amorphous In52Ti21Se27 by ML-r2SCAN with HSE06's shift (remark: a learned potential made the glass; this method failed a lab check) => estimated Tauc gap 1.20 eV
amorphous aluminum zirconium hafnium oxide (Zr/(Al+Zr+Hf) = 0.37, Hf/(Al+Zr+Hf) = 0.19) by ML-r2SCAN with HSE06's shift (remark: a learned potential made the glass; this method failed a lab check) => estimated Tauc gap 5.40 eV
amorphous Se-Ge-Te (39 at.% Ge and 8 at.% Te, balance Se) by ML-r2SCAN with HSE06's shift (remark: a learned potential made the glass; this method failed a lab check) => estimated Tauc gap 1.13 eV
amorphous Ge-Sb-Sn (44 at.% Sb and 4 at.% Sn, balance Ge) by ML-r2SCAN with HSE06's shift (remark: a learned potential made the glass; this method failed a lab check) => estimated Tauc gap 0.27 eV
amorphous Ni95B5 oxide by ML-r2SCAN with HSE06's shift (remark: a learned potential made the glass; this method failed a lab check) => estimated Tauc gap 3.88 eV
amorphous Se-S-Ge (34 at.% S and 27 at.% Ge, balance Se) by ML-r2SCAN with HSE06's shift (remark: a learned potential made the glass; this method failed a lab check) => estimated Tauc gap 1.95 eV
amorphous silicon zinc tungsten oxide (Zn/(Si+Zn+W) = 0.34, W/(Si+Zn+W) = 0.24) by ML-r2SCAN with HSE06's shift (remark: a learned potential made the glass; this method failed a lab check) => estimated Tauc gap 4.53 eV
amorphous Te-Sb-Si-Ge (15 at.% Sb, 14 at.% Si and 8 at.% Ge, balance Te) by ML-r2SCAN with HSE06's shift (remark: a learned potential made the glass; this method failed a lab check) => estimated Tauc gap 0.84 eV
amorphous YLaON (29 at.% Y, 13 at.% La, 48.2 at.% O and 9.9 at.% N) by ML-r2SCAN with HSE06's shift (remark: a learned potential made the glass; this method failed a lab check) => estimated Tauc gap 3.32 eV
amorphous Al44Cu36Si20 oxide by ML-r2SCAN with HSE06's shift (remark: a learned potential made the glass; this method failed a lab check) => estimated Tauc gap 4.21 eV
amorphous Ge-Te-Se (43 at.% Te and 12 at.% Se, balance Ge) by ML-r2SCAN with HSE06's shift (remark: a learned potential made the glass; this method failed a lab check) => estimated Tauc gap 0.44 eV
amorphous Si53B26Al21 oxide by ML-r2SCAN with HSE06's shift (remark: a learned potential made the glass; this method failed a lab check) => estimated Tauc gap 7.22 eV
amorphous Lu-Y-O (cation ratio Lu:Y = 53:47) by ML-r2SCAN with HSE06's shift (remark: a learned potential made the glass; this method failed a lab check) => estimated Tauc gap 5.06 eV
amorphous Te-Ge-Sb-Sn (26 at.% Ge, 16 at.% Sb and 3 at.% Sn, balance Te) by ML-r2SCAN with HSE06's shift (remark: a learned potential made the glass; this method failed a lab check) => estimated Tauc gap 0.48 eV
amorphous Ti56Nb34W10 oxide by ML-r2SCAN with HSE06's shift (remark: a learned potential made the glass; this method failed a lab check) => estimated Tauc gap 4.01 eV
amorphous W34Pb60Ga6 by ML-r2SCAN with HSE06's shift (remark: a learned potential made the glass; this method failed a lab check) => estimated Tauc gap 1.56 eV